Within ML-r2SCAN with HSE06 band edges, Y on Nb's site in BiNbO5 [P2] (remark: further charges may be stable) is found to have a (+1/0) defect level above the top of the valence band of 1.00 eV.
AgAl3Zn2 [Pmma, No. 51] was studied in ML-DFT-r2SCAN, where its B0 equals 92 GPa.
Ca migration by the vacancy mechanism in CsCaP3O9 [Pnma] (charge: 2, path: the easiest) was studied in ML-r2SCAN on a learned potential's paths, where its E_mig equals 1.73 eV.
Within ML-r2SCAN with HSE06 band edges, N incorporated on the O sublattice in B2CaO6Si [R-3, No. 148] (remark: further charges may be stable) is found to have a (0/−1) defect level above the top of the valence band of 3.49 eV.
largely disordered PtZr/a-HfO2, with 2 O/nm² at the interface was studied in ML-DFT-r2SCAN (remark: a learned potential made the glass; this method failed a lab check), where its effective workfunction Φ_eff equals 3.73 eV.
H in an interstitial position in Ag2SeSnTe2 [Cmc21, No. 36] (growth conditions giving the lowest defect formation energy) was studied in ML-r2SCAN+rVV10 with HSE06 band edges (remark: further charges may be stable), where its defect formation energy at mid-gap equals 1.33 eV.
R-3m Sb(0001) on top of P-4m2 AlInAs2(001) [zincblende (100)] was studied in ML-r2SCAN+rVV10 with HSE06 band edges (remark: this method failed a lab check), where its Ec − EF at the interface equals 0.95 eV.
Hg6OsPd2Se3S5 [Ibam] was studied in ML-DFT-r2SCAN, where its intraband plasma frequency equals 0.81 eV.
the Ba0.5Pb0.5TiO3–LaAlO3 heterointerface, coherently strained to (001)-oriented NaTa0.75Sb0.25O3 was studied in an ML model of a dielectric-dependent hybrid+SOC (remark: this method failed a lab check), where its valence band offset Ev(first layer) − Ev(second layer) equals 1.10 eV.
Cl3MoTa2 [P-62m, No. 189] was studied in ML-DFT-r2SCAN, where its G equals 14.8 GPa.
Ag3CTi3 [Fm-3m, No. 225] was studied in ML-DFT-r2SCAN, where its E_f equals -0.25 eV atom⁻¹.
K2NaO4P [Pnma, No. 62] was studied in ML-DFT-r2SCAN, where its G equals 22.7 GPa.
Within an ML model of a learned potential, amorphous Y38Si35Al27 oxide is found to have a specific mass of 3.65 g cm⁻³.
CN7Ti3V13 [R3m, No. 160] was studied in ML-DFT-r2SCAN, where its predicted energy band gap equals 0.00 eV.
Within ML-r2SCAN with HSE06's shift, amorphous Hf86P14 oxide (remark: a learned potential made the glass; this method failed a lab check) is found to have a predicted Tauc band gap of 5.62 eV.
NaPd2Se3 [R-3m, No. 166] was studied in ML-r2SCAN+rVV10, where its electron band mass equals 0.31 m_0.